compound & space group & case & theory & remark & result \\
\hline
rhombohedral CaCoGa₄Ir₂ & R-3m & - & ML-r2SCAN & - & shear modulus G 48.9 GPa \\
Pb8O8(SO4)7(SeO4) & C2 & - & ML-r2SCANh & - & formation energy from the elements -1.15 eV atom⁻¹ \\
amorphous Si₀.₅₈Al₀.₃₈Ti₀.₀₄O₁.₈₁ & - & - & ML-r2SCAN & a learned potential made the glass & formation energy -2.98 eV atom⁻¹ \\
rhombohedral CN₃Ta & R-3c & - & ML-HSE06 with spin-orbit coupling where it matters, averaged at 300 K, over all directions & - & HSE06 mean hole effective mass m_h* 0.69 mₑ \\
tetragonal HfNO₂Sc₂ & I4mm & - & ML-r2SCAN & - & incompressibility 206 GPa \\
triclinic CH₆N₆O₅ & P-1 & - & ML-r2SCANh & - & estimated band gap 3.78 eV \\
monoclinic Hg₉MgS₁₂Zn₂ & P2₁/c & - & ML-r2SCAN, without spin-orbit coupling, over all directions & - & CBM effective mass 0.111 mₑ \\
C-type Gd₂O₃ (110) on bcc Nb (110) & - & - & ML-r2SCAN+rVV10 & this method failed a lab check & ideal work of separation 1.93 J m-2 \\
monoclinic Ca₁₀Mo₃O₂₈W₃ & P2₁/c & - & ML-r2SCAN & - & effective mass of a hole (m*_h) 8.9 mₑ \\
monoclinic Ca₂CoO₆W & P2₁/c & (100) surface plane, from the bulk band edges & ML-r2SCAN+U & - & valence band maximum below the vacuum level 5.95 eV \\
rhombohedral BiCeF₆ & R-3 & - & ML-r2SCAN+U and HSE06 & - & total (electronic + ionic) dielectric constant 11.6 \\
monoclinic CdCu₂GeS₃Se & Cm & - & ML-r2SCAN & - & r2SCAN-BTE orientationally averaged lattice thermal conductivity at room temperature in the isotopically pure limit 4.4 W/m·K \\
orthorhombic AsAuTi & Cmmm & - & ML-r2SCAN & - & formation energy from the elements -0.54 eV atom⁻¹ \\
Mg3WO6 & P21/c & Co on Mg's site & ML-HSE06 & further charges may be stable & (1−/0) level relative to the valence band maximum 4.22 eV \\
La₂Ni₃–GaAs (001) interface & - & - & ML-r2SCAN & - & interfacial energy γ -1.91 J m-2 \\
tetragonal BaS₃ & P-42₁m & fluorine on the sulfur site (F_S) & ML-HSE06 & further charges may be stable & (0/1+) level relative to the valence band maximum 0.37 eV \\